Machine-learning estimates, not calculations

Task: estimate the ML-estimated r2SCAN+rVV10 result for FeNi₃(110) [Pm-3m] covered by Ti₂AlN(0001) [P6₃/mmc].
Answer: ideal work of separation 5.2 J/m^2

Q: What does ML-estimated r2SCAN+rVV10 give for AlN(0001)A [P6₃mc] covered by Y₂C(0001) [R-3m] (remark: this method failed a lab check: work of separation)?
A: The ideal work of separation is 3.4 J/m^2.

Q: What does ML-estimated r2SCAN+rVV10 give for WS₂(0001) [P6₃/mmc] covered by TlBr(100) [Pm-3m]?
A: The ideal work of separation is 0.2 J/m^2.

Q: What does ML-estimated r2SCAN+rVV10 give for SrMg₂Bi₂(0001) [P-3m1] covered by PtCoO₂(0001) [R-3m] (remark: this method failed a lab check: work of separation)?
A: The ideal work of separation is 3.1 J/m^2.

Task: estimate the ML-estimated r2SCAN+rVV10 result for P-3m1 Ba3MgNb2O9(0001) on C2/m NiPS3(001).
Answer: ideal work of separation 0.6 J/m^2

Task: estimate the ML-estimated r2SCAN+rVV10 result for MgWO₄(010) [P2/c] covered by LaSn₃(100) [Pm-3m] (remark: this method failed a lab check: work of separation).
Answer: ideal work of separation 1.1 J/m^2

Task: estimate the ML-estimated r2SCAN+rVV10 result for Pm-3m ZrIr3(111) on P63/mmc WSe2(0001) (remark: this method failed a lab check: work of separation).
Answer: ideal work of separation 1.5 J/m^2

Q: What does ML-estimated r2SCAN+rVV10 give for CaGa₂As₂(11-20) [R-3m] covered by GaSb(100) [F-43m]?
A: The ideal work of separation is 0.8 J/m^2.